Formula  Symmetry  Theory  Elastic shear modulus [GPa]
Cu3In(BO3)2  R-3, no. 148  ML-r2SCAN+rVV10  35.4